At the ML-DFT-r2SCAN level, the amorphous SiO2/HfO2 interface modified by an oxide layer of 75 at.% P and 25 at.% Mg on a cation basis (remark: a learned potential made the glass; this method failed a lab check; the HfO2 is largely crystalline) shows a threshold-voltage change (ΔVTH) of -0.414 V.
At the ML-DFT-r2SCAN level, the amorphous SiO2/HfO2 interface modified by an oxide layer of 75 at.% V and 25 at.% Ge on a cation basis (remark: a learned potential made the glass; this method failed a lab check; the HfO2 is largely crystalline) shows a threshold-voltage change (ΔVTH) of -0.189 V.
At the ML-DFT-r2SCAN level, amorphous SiO2/HfO2 with an oxide layer of 50% Ga and 50% Nd (remark: a learned potential made the glass; this method failed a lab check; the HfO2 is largely crystalline) shows a threshold-voltage change (ΔVTH) of -0.307 V.
At the ML-DFT-r2SCAN level, the amorphous SiO2/HfO2 interface modified by an oxide layer of 75 at.% Zr and 25 at.% Ag on a cation basis (remark: a learned potential made the glass; this method failed a lab check; the HfO2 is largely crystalline) shows a threshold-voltage change (ΔVTH) of -0.425 V.
According to ML-DFT-r2SCAN, the amorphous SiO2/HfO2 interface modified by an oxide layer of 75 at.% Ag and 25 at.% Ho on a cation basis (remark: a learned potential made the glass; this method failed a lab check; the HfO2 is largely crystalline) has a threshold-voltage change (ΔVTH) of -0.878 V.
According to ML-DFT-r2SCAN, the amorphous SiO2/HfO2 interface modified by an oxide layer of 75 at.% W and 25 at.% Sc on a cation basis (remark: a learned potential made the glass; this method failed a lab check; the HfO2 is largely crystalline) has a threshold-voltage change (ΔVTH) of -0.156 V.
At the ML-DFT-r2SCAN level, the amorphous SiO2/HfO2 interface modified by an oxide layer of 75 at.% Te and 25 at.% Nb on a cation basis (remark: a learned potential made the glass; this method failed a lab check; the HfO2 is largely crystalline) shows a threshold-voltage change (ΔVTH) of -0.803 V.
At the ML-DFT-r2SCAN level, the amorphous SiO2/HfO2 interface modified by an oxide layer of 50 at.% Mo and 50 at.% Lu on a cation basis (remark: a learned potential made the glass; this method failed a lab check; the HfO2 is largely crystalline) shows a threshold-voltage change (ΔVTH) of -0.114 V.
At the ML-DFT-r2SCAN level, amorphous SiO2/HfO2 with an oxide layer of 75% Ti and 25% P (remark: a learned potential made the glass; this method failed a lab check; the HfO2 is largely crystalline) shows a threshold-voltage change (ΔVTH) of -0.207 V.
At the ML-DFT-r2SCAN level, the amorphous SiO2/HfO2 interface modified by an oxide layer of 75 at.% Ba and 25 at.% Tb on a cation basis (remark: a learned potential made the glass; this method failed a lab check; the HfO2 is largely crystalline) shows a threshold-voltage change (ΔVTH) of -1.164 V.
At the ML-DFT-r2SCAN level, the amorphous SiO2/HfO2 interface modified by an oxide layer of 75 at.% W and 25 at.% Ti on a cation basis (remark: a learned potential made the glass; this method failed a lab check; the HfO2 is largely crystalline) shows a threshold-voltage change (ΔVTH) of -0.191 V.
At the ML-DFT-r2SCAN level, amorphous SiO2/HfO2 with an oxide layer of 50% Ce and 50% Nd (remark: a learned potential made the glass; this method failed a lab check; the HfO2 is largely crystalline) shows a threshold-voltage change (ΔVTH) of -0.512 V.
At the ML-DFT-r2SCAN level, the amorphous SiO2/HfO2 interface modified by an oxide layer of 75 at.% Gd and 25 at.% Mg on a cation basis (remark: a learned potential made the glass; this method failed a lab check; the HfO2 is largely crystalline) shows a threshold-voltage change (ΔVTH) of -0.439 V.
At the ML-DFT-r2SCAN level, the amorphous SiO2/HfO2 interface modified by an oxide layer of 75 at.% Pm and 25 at.% Pa on a cation basis (remark: a learned potential made the glass; this method failed a lab check; the HfO2 is largely crystalline) shows a threshold-voltage change (ΔVTH) of -0.377 V.
According to ML-DFT-r2SCAN, the amorphous SiO2/HfO2 interface modified by an oxide layer of 75 at.% Ag and 25 at.% Ba on a cation basis (remark: a learned potential made the glass; this method failed a lab check; the HfO2 is largely crystalline) has a threshold-voltage change (ΔVTH) of -1.099 V.
According to ML-DFT-r2SCAN, a-SiO2/(W,Cu)Ox/a-HfO2 (interlayer with W:Cu = 50:50 and 10.9×10¹⁴ cations cm⁻²) (remark: a learned potential made the glass; this method failed a lab check; the HfO2 is largely crystalline) has a threshold-voltage change (ΔVTH) of -0.389 V.